crystal, space group, method, estimated band gap [eV]
Mg3V2O8, P21, ML-DFT-HSE06, 4.9